# Estimates from a network trained on simulations for known or invented materials (not first-principles results)

[ML-r2SCAN meta-GGA] intermetallic CaLaRu4Ga4 (P4/mmm): plasma frequency = 3.28 eV
[ML-r2SCAN+rVV10] trigonal ZrTe2 (0001) deposited on tetragonal BaTiO3 (210) (remark: this method failed a lab check): work of separation = 0.43 J/m²
[ML-r2SCAN meta-GGA] intermetallic CrNi6Ga5 (Cmmm): plasma frequency = 3.40 eV
[ML-r2SCAN meta-GGA] intermetallic NbV4Ti5 (P4/mmm): shear modulus = 46.0 GPa
[ML-r2SCAN+rVV10] amorphous Sb8In5Se80Te7 (remark: a learned potential made the glass): density = 4.73 g/cm³
[ML-r2SCAN meta-GGA] HfZr5N3 (hafnium zirconium nitride) (P-31m), (10-10) surface: adsorption energy of NH3 by r2SCAN = -1.41 eV
[ML-r2SCAN+rVV10 with HSE06 band edges] ordered Mg0.4Cd0.6Te0.2S0.8 (I-4m2), Ag incorporated on the Mg sublattice (remark: further charges may be stable): transition level above valence band (+1/0) = 0.01 eV
[ML-r2SCAN+rVV10] AgCd2InS4 (silver cadmium indium sulfide) (I-42m): mean lattice thermal conductivity with one isotope of each element at 300 K by the Boltzmann equation in r2SCAN = 1.91 W/(m K)
[ML-HSE06 hybrid DFT] CuCdPtO4 (copper cadmium platinum oxide) (Imma), (011) surface, from the bulk band edges: ionization potential = 5.11 eV
[ML-r2SCAN+rVV10 with HSE06 band edges] trigonal Sb2Te (0001)/cubic InSb (111)A stack (remark: this method failed a lab check): electron barrier = 0.07 eV
[ML-r2SCAN+rVV10] monolayer HfSe2 on NbS2: unrelaxed work of separation = 0.27 J/m²
[ML-r2SCAN meta-GGA] Hf28Si10Se62 glass (at.%) (remark: a learned potential made the glass): static dielectric constant = 14.2